Estimates from a network trained on simulations for possibly hypothetical materials (not calculations)

ML-r2SCAN+rVV10 gives SiSe2 (010) on BaSnO3 (110) an interface dipole of -0.28 eV.
ML-r2SCAN shifted to the HSE06 gap gives MgNbIrZn [F-43m] an optical constant n at 589 nm of 5.46.
ML-r2SCAN shifted to the HSE06 gap gives AgInO5S [C2/c] a coefficient of direct absorption for 589 nm light of 0.0 per μm.
ML-r2SCAN+rVV10 and r2SCAN gives Th2K2Se5 [Cmce] a hole polaron effective mass of 1.12 m₀.